- monoclinic NaVH$_{3}$FeP$_{2}$O$_{10}$ in C2/c: ML-r2SCAN+U maximum integrated spin magnetization within an atomic sphere 4.02 μB
- tetragonal Fe$_{3}$GdPb$_{2}$O$_{8}$ in P4/mmm: ML-r2SCAN+U maximum integrated spin magnetization within an atomic sphere 6.64 μB
- orthorhombic Co$_{2}$VZr$_{3}$Y$_{8}$Li$_{6}$ in Immm: ML-DFT-r2SCAN maximum integrated spin magnetization within an atomic sphere 2.07 μB
- SrRhMnP2 in I-4m2: ML-DFT-r2SCAN maximum integrated spin magnetization within an atomic sphere 3.13 μB
- NaMnInCl4 in P21/m: ML-r2SCAN+U+rVV10 maximum integrated spin magnetization within an atomic sphere 4.32 μB
- Sc2MnAuC in P4/mmm: ML-DFT-r2SCAN maximum integrated spin magnetization within an atomic sphere 3.03 μB
- BaCr2RuO6 in Pnma: ML-r2SCAN+U maximum integrated spin magnetization within an atomic sphere 2.44 μB
- tetragonal CrPtSr$_{2}$O$_{6}$ in I4/mmm: ML-r2SCAN+U maximum integrated spin magnetization within an atomic sphere 1.75 μB